Machine-learning estimates, not calculations

According to ML-r²SCAN+rVV10, MgAl2C2(0001) (P-3m1)/PbTiO3(100) (P4mm) has a W_sep of 2.03 J m⁻². At the ML-r²SCAN+rVV10 level, P21/c Pd7Se2(001) on C2/m TaSb2(001) shows a W_sep of 3.11 J m⁻². At the ML-r²SCAN+rVV10 level, TaSi2(10-11) (P6_422)/ZnWO4(010) (P2/c) (remark: this method failed a lab check: work of separation) shows a W_sep of 1.12 J m⁻². At the ML-r²SCAN+rVV10 level, Hf5Al3N(10-10) (P6_3/mcm)/TiH2(101) (I4/mmm) shows a W_sep of 2.51 J m⁻². At the ML-r²SCAN+rVV10 level, Ag3Sn(100) (Pmmn)/B6P(01-12) (R-3m) (remark: this method failed a lab check: work of separation) shows a W_sep of 2.13 J m⁻². At the ML-r²SCAN+rVV10 level, W(111) (Im-3m)/NbB(001) (Cmcm) shows a W_sep of 5.02 J m⁻². At the ML-r²SCAN+rVV10 level, MgAl2O4(110) (Fd-3m)/Sr2SnS4(100) (Ama2) shows a W_sep of 0.66 J m⁻². According to ML-r²SCAN+rVV10, Ru(0001) (P6_3/mmc)/MgCl2(0001) (P-3m1) (remark: this method failed a lab check: work of separation) has a W_sep of 0.27 J m⁻².